# Properties predicted by machine learning for possibly hypothetical materials

We ran ML-r2SCAN with HSE06 band edges on Sn on H-terminated diamond(111) (remark: this method failed a lab check) and found that its n-type barrier height is 4.9 eV.
When TiRe on H-terminated diamond(001) is calculated with ML-r2SCAN with HSE06 band edges (remark: this method failed a lab check), the n-type barrier height is 4.7 eV.
When NbH$_{2}$ on SiGe(110) is calculated with ML-r2SCAN with HSE06 band edges (remark: this method failed a lab check), the n-type barrier height is 0.6 eV.
When Pd5B2 on F-terminated diamond(110) is calculated with ML-r2SCAN with HSE06 band edges (remark: this method failed a lab check), the n-type barrier height is 0.8 eV.
When ZrB$_{12}$ on Si(110) is calculated with ML-r2SCAN with HSE06 band edges (remark: this method failed a lab check), the n-type barrier height is 0.4 eV.
When PdSb2 on Si(111), with segregated Al is calculated with ML-r2SCAN with HSE06 band edges (remark: this method failed a lab check), the n-type barrier height is 0.7 eV.
When TiNi$_{2}$Ga on Si(100), with segregated W is calculated with ML-r2SCAN with HSE06 band edges (remark: this method failed a lab check), the n-type barrier height is 0.4 eV.
When TiCu2Al on AlN(0001) is calculated with ML-r2SCAN with HSE06 band edges (remark: this method failed a lab check), the n-type barrier height is 2.5 eV.